Surrogate-model predictions

At the ML-estimated r²SCAN+rVV10 level, a WN(10-10)/Mo(100) stack shows a work of separation of 3.62 J/m2. According to ML-estimated r²SCAN+rVV10, a Fe3Al2Si4(010)/Al2TiO5(010) stack (remark: this method failed a lab check: work of separation) has a work of separation of 1.94 J/m2. According to ML-estimated r²SCAN+rVV10, a Pt(111)/LaCuOS(001) stack (remark: this method failed a lab check: work of separation) has a work of separation of 1.95 J/m2. According to ML-estimated r²SCAN+rVV10, a trigonal GeO2(10-10)/RbTbS2(10-14) stack has a work of separation of 1.32 J/m2. According to ML-estimated r²SCAN+rVV10, a Ti(0001)/YB2(10-10) stack has a work of separation of 5.74 J/m2. At the ML-estimated r²SCAN+rVV10 level, a PdHg(110)/Ni2Si(101) stack shows a work of separation of 2.87 J/m2. According to ML-estimated r²SCAN+rVV10, a NiSi2(110)/Dy2O3(110) stack (remark: this method failed a lab check: work of separation) has a work of separation of 1.44 J/m2. At the ML-estimated r²SCAN+rVV10 level, a Zr(10-10)/ZnTe(110) stack (remark: this method failed a lab check: work of separation) shows a work of separation of 2.09 J/m2. According to ML-estimated r²SCAN+rVV10, a TiSb2(110)/Mg2SiO4(100) stack (remark: this method failed a lab check: work of separation) has a work of separation of 0.84 J/m2. According to ML-estimated r²SCAN+rVV10, a Dy(0001)/Pt2Si3(0001) stack has a work of separation of 3.61 J/m2. According to ML-estimated r²SCAN+rVV10, an IrO2(100)/Ti2GaC(0001) stack has a work of separation of 6.09 J/m2. According to ML-estimated r²SCAN+rVV10, Fm-3m LaH2(111) on P4/mmm MnAl(001) has a work of separation of 1.88 J/m2.